Neural-network predictions for possibly hypothetical materials:

With ML-r2SCAN, we obtain for MnNbB2 (space group I4/mmm) a slope of ln(magnetic moment) vs. ln(volume) of 2.00.